# Machine-learning estimates (not calculations)

platinum containing dissolved rhodium at 500 kelvin
functional: ML-r2SCAN
ΔG_seg (bulk → GB): 0.06 eV